Calculated results with some random noise added

## monoclinic ZrO2 (space group P21/c, #14), (Ti_Zr–Sc_Zr) defect complex
approximate HSE results
remark: the host may rearrange around Sc_Zr–Ti_Zr(+1); the host may rearrange around Sc_Zr–Ti_Zr(+2)
double donor level (2+/1+) above E_v: 0.26 eV

## 2H-AlN, (v_N–Sc_Al) defect complex
approximate HSE results
donor ionization energy (1+/0): 2.4 eV

## theta-Al2O3 (space group C2/m, #12), (N_O–Ga_Al) defect complex
approximate HSE results
binding energy E_b for Ga_Al× + N_O′ -> (Ga_Al-N_O)′ (positive means attraction): 0.87 eV

## bixbyite Y2O3, (Hf_Y–F_O) defect complex
approximate HSE results
binding energy E_b for F_O• + Hf_Y• -> (F_O-Hf_Y)•• (positive means attraction): -0.49 eV

## HfZrO4 (space group Pc), vacancy of Hf next to a vacancy of O, an ordered alloy
approximate HSE results
remark: the host may rearrange around v_Hf–v_O(0); v_Hf can rearrange into a lower defect
binding energy E_b for v_Hf′′ + v_O•• -> (v_Hf-v_O)× (positive means attraction): 1.89 eV

## alpha-quartz SiO2 (space group P3221, #154), (Cu_i–C_O) defect complex
approximate HSE results
binding energy E_b for C_O′ + Cu_i• -> (C_O-Cu_i)× (positive means attraction): 3.48 eV

## o-HfO2 (space group Pca21, #29), (v_O–v_O) defect complex
approximate HSE results
binding energy E_b for Fermi energy at the conduction band edge (positive means attraction): 0.53 eV

## MgO (space group Fm-3m), In migration by the vacancy mechanism, rock-salt, on Mg's site, paired with a vacancy of Mg, charge -1
approximate r²SCAN results
3D migration barrier: 2 eV